{"formula": "InAlP2(001)–ZrGe2 interface", "xc": "ML-r2SCAN meta-GGA", "specific interface energy γi [J m-2]": -0.1}